# Output of a DFT surrogate for known or invented materials (not calculations)

Crystal & Space group & Case & Theory & Remark & Result \\
\hline
non-crystalline Te₀.₄₉S₀.₂₆Sb₀.₁₅Si₀.₁ & - & - & an ML model of a learned potential & - & dens. 4.64 g/cm^3 \\
Ti₃Pt₅ deposited on Si(111) & - & - & ML-r2SCAN & - & interface energy 0.24 J m-2 \\
cubic ZnSe(111)A/monoclinic Cu₂GeSe₃(010) interface & - & - & ML-r2SCAN+rVV10 & this method failed a lab check & interfacial work of separation 0.83 J m-2 \\
Si₁₋ₓGeₓ (x = 0.84375)/Si₁₋ₓGeₓ (x = 0.96875) heterojunction on a (001) Ge substrate & - & - & ML-HSE06+SOC & this method failed a lab check & ΔEv (Si₀.₁₅₆₂₅Ge₀.₈₄₃₇₅ relative to Si₀.₀₃₁₂₅Ge₀.₉₆₈₇₅) -0.09 eV \\
monoclinic NbAs₂(001) deposited on tetragonal AlInP₂(100) [zincblende (110)], lattice match 2 & - & - & ML-r2SCAN+rVV10 with HSE06 band edges & this method failed a lab check & n-type Schottky barrier height 1.17 eV \\
NiSb₂ deposited on Si(111), with Pt segregated at the interface & - & - & ML-r2SCAN with HSE06 band edges & this method failed a lab check & n-type Schottky barrier height 0.67 eV \\
monoclinic Al₂O₃(100)/orthorhombic SrHfO₃(101) interface, lattice match 2 & - & - & ML-r2SCAN+rVV10 & this method failed a lab check & interfacial work of separation 1.93 J m-2 \\
Ag(111)/α-cristobalite-structured SiO₂(001) interface & - & - & ML-r2SCAN+rVV10 with HSE06 band edges & - & n-type Schottky barrier height 3.51 eV \\
Al₄Rh₃Zr₂ & #82 & - & ML-r2SCAN & - & estimated band gap 0.00 eV \\
CaMgZn & #62 & (100) facet & ML-r2SCAN & - & vacuum work function 2.66 eV \\
Co₄V₁₃ & #12 & (111̄) facet & ML-r2SCAN & - & r²SCAN adsorption energy of C 0.33 eV \\
MgO₈Pt₂RhSr₂ & #194 & (101̄0) facet & ML-r2SCAN & - & vacuum work function 4.10 eV \\
CeCs₂S₆Sc₂ & #12 & - & ML-r2SCAN+rVV10 & - & enthalpy of formation -2.04 eV per atom \\
Pb(001)/LiAlO₂(100) interface & - & - & ML-r2SCAN+rVV10 with HSE06 band edges & - & n-type Schottky barrier height 2.40 eV \\
Al₂Mg₅Te₈ & #119 & neutral V_Mg center, under magnesium-rich conditions & ML-r2SCAN+rVV10 & - & E_form 3.60 eV \\
ZrPt₃ deposited on c-BN(110) & - & - & ML-r2SCAN with HSE06 band edges & this method failed a lab check & n-type Schottky barrier height 2.96 eV \\